Machine-learning estimates for possibly hypothetical materials (not simulated directly)

compound, symmetry, theory, ρ [g/cc]
TiV3CNO5, Cc, ML-r2SCAN+U+rVV10, 4.45
Lu2Fe2BiSb2Ir5W2, Fm-3m, ML-DFT (r2SCAN), 14.6
Hf4CN2, C2/m, ML-DFT (r2SCAN), 13.1
VCrMn2Fe2Si2, R3m, ML-revTPSS, 7.42